At the ML-r2SCAN with HSE06 band edges level, Ti3Ga on InP(001) (remark: this method failed a lab check) shows an E_c − E_F at the interface of 0.30 eV.

According to ML-r²SCAN, BaCaAl4O8 (P-31m, #162) has an estimated VBM–CBM gap of 5.29 eV.

According to ML-r²SCAN, Nb4N5 in contact with AlAs (001) has a specific interface energy γ_i of 1.27 J/m².

At the ML-r²SCAN level, an ordered In0.2Al0.8As(0 0 1) slab (P21, #4) shows an ionization potential of 5.54 eV.

According to ML-r2SCAN with HSE06 band edges, VCoSi in contact with Si (111) (remark: this method failed a lab check) has an E_c − E_F at the interface of 0.52 eV.

At the ML-r2SCAN+rVV10 with HSE06 band edges level, the cubic NaCl (110)/cubic RuSi (110) heterojunction, coincidence cell 2 shows a valence-band offset (NaCl minus RuSi) of -3.81 eV.

According to ML-r²SCAN, TlPt2Se3 (P-3m1) has a κ_L (avg., isotopically pure, 300 K, r2SCAN-BTE) of 2.64 W m⁻¹ K⁻¹.

At the ML-r2SCAN+rVV10 with HSE06 band edges level, the NiAl (110)/1L-GaSe contact (remark: this method failed a lab check) shows an E_c − E_F at the interface of 1.03 eV.